Machine-learning estimates, not calculations

* SnO2(110) (P4_2/mnm)/CdSe(110) (F-43m) stack: surrogate r2SCAN+rVV10 interface separation energy 0.52 J m⁻²